Approximate values from a learned model for real and hypothetical materials (not simulated directly).

HgAl2Se2 [P-3m1] was studied in ML-r²SCAN+rVV10, where its estimated E_g equals 0.57 eV.

Within ML-r²SCAN+rVV10, double-layer TiSeTe (remark: this method failed a lab check) is found to have a work of separation of 0.338 J/m².